Ca₃WO₆ (R3̄, No. 148), (011̄2) slab
functional: ML-DFT-r2SCAN
surface energy per unit area: 1.08 J m⁻²

C₁₆H₁₂O₂S (P1̄, No. 2)
functional: ML-r2SCAN+rVV10
E_form: -0.08 eV/atom

non-crystalline Si₀.₈₁Sr₀.₁₉OxNy (N/(N+O) = 0.28)
functional: ML-DFT-r2SCAN
remark: a learned potential made the glass
energy of formation (E_form): -2.41 eV/atom

interface of In₀.₆₂₅Ga₀.₃₇₅As₀.₂₅P₀.₇₅ with InAs₁₋ₓPₓ (x = 0.1875) on a (110) InP substrate
functional: ML-HSE06 with spin–orbit coupling
remark: this method failed a lab check
CBM of InAs₀.₈₁₂₅P₀.₁₈₇₅ relative to In₀.₆₂₅Ga₀.₃₇₅As₀.₂₅P₀.₇₅: -0.20 eV

non-crystalline Sb₉Se₉₁
functional: an ML model of a learned potential
specific mass: 4.35 g/cm³

Na2Pd5Ge3 (C2/c), (021) surface
functional: ML-DFT-r2SCAN
work function Φ: 3.63 eV

interface of GaAs₁₋ₓSbₓ (x = 0.125) with Al₀.₃₇₅Ga₀.₆₂₅P₀.₅Sb₀.₅ on a (110) GaAs substrate
functional: ML-HSE06 with spin–orbit coupling
remark: this method failed a lab check
VBM of GaAs₀.₈₇₅Sb₀.₁₂₅ relative to Al₀.₃₇₅Ga₀.₆₂₅P₀.₅Sb₀.₅: -0.02 eV

Rh2PtSb (P4/mmm)
functional: ML-DFT-r2SCAN
estimated bandgap energy: 0.00 eV